Within ML-GGA-PBEsol, Tb7Al8Mo2Pt14 (space group Pnma) is found to have a B_0 of 154 GPa.
Ca2Al2Zn3Ge2Au (space group P-4m2) was studied in ML-r²SCAN, where its B_0 equals 72 GPa.